Task: estimate the ML-r²SCAN result for Ce2SiH2S in C2/m, no. 12.
Answer: modulus of rigidity (G) 40.8 GPa